Surrogate-model predictions

| Crystal | Space group | System | Theory | Remark | Result |
|---|---|---|---|---|---|
| zinc blende ZnS | F-43m | Ga atom occupying a Zn lattice site complexed with a C atom occupying a S lattice site (GaZn–CS) | ML-HSE06 | - | E_bind for neutral pair from neutral constituents (energy cost of separating the pair) 3.11 eV |
| monoclinic ZrO2 | P21/c | Sr on Zr's site next to interstitial O | ML-estimated HSE06 | shallow levels aren't counted | charge-state transition level (0/2-) referenced to the VBM 1.72 eV |
| 4H-SiC | P6_3mc | diffusion of the Fe_C-V_C complex, 1- charge state | ML-HSE06 | - | migration barrier 4.03 eV |
| corundum (Al2O3) | - | Te atom occupying an O lattice site complexed with a Be atom occupying an Al lattice site (TeO–BeAl) | ML-estimated HSE06 | shallow levels aren't counted | charge-state transition level (5+/3+) referenced to the VBM 0.33 eV |